Learned estimates of DFT results (not simulated directly).

Crystal & Symmetry & System & Theory & Remark & ε(+/0) − E$_{v}$ [eV] \\
\hline
orthorhombic RuI$_{2}$Cl$_{2}$ & Immm, No. 71 & $\mathrm{Si_{Cl}}$ center & ML-HSE06 & further charges may be stable & 0.57 \\
triclinic Sr$_{5}$Ge$_{3}$O$_{11}$ & P$\bar{1}$, No. 2 & $\mathrm{O_{i}}$ center & ML-r²SCAN with HSE06 band edges & further charges may be stable & 0.84 \\
orthorhombic LiAg$_{2}$PSe$_{4}$ & Pmn2$_{1}$, No. 31 & $\mathrm{P_{Ag}}$ center & ML-r²SCAN with HSE06 band edges & further charges may be stable & 0.61 \\
SrWO4 & P4/nbm & F on O's site & ML-r²SCAN with HSE06 band edges & further charges may be stable & 3.92 \\
orthorhombic TlBrO$_{4}$ & Pnma, No. 62 & $\mathrm{O_{i}}$ center & ML-HSE06 & further charges may be stable & 1.26 \\
monoclinic Sr$_{2}$ZnBiP & P2$_{1}$/m, No. 11 & $\mathrm{O_{P}}$ center & ML-HSE06 & further charges may be stable & 0.57 \\
HgBeS2 & Pna21 & La on Hg's site & ML-r²SCAN with HSE06 band edges & further charges may be stable & 2.46 \\
monoclinic zirconium trisulfide & P2$_{1}$/m, No. 11 & $\mathrm{Cl_{S}}$ center & ML-HSE06 & further charges may be stable & 1.92 \\
triclinic Sc$_{2}$SiTe$_{5}$ & P$\bar{1}$, No. 2 & $\mathrm{F_{Te}}$ center & ML-HSE06 & further charges may be stable & 0.85 \\
KZnP & P4/nmm & W on Zn's site & ML-r²SCAN with HSE06 band edges & further charges may be stable & 0.98 \\
tetragonal Mg$_{2}$GeSiSb$_{4}$ & I$\bar{4}$, No. 82 & $\mathrm{V_{Ge}}$ center & ML-r²SCAN with HSE06 band edges & further charges may be stable & 0.20 \\
Na12La5Si2Sb6As4 & P-1 & As vacancy & ML-HSE06 & further charges may be stable & 0.91 \\